Estimates, from a fitted model

tetragonal Y2CaGe2 [P4/mbm] | ML-estimated room-temperature resistivity | 45.2 μΩ cm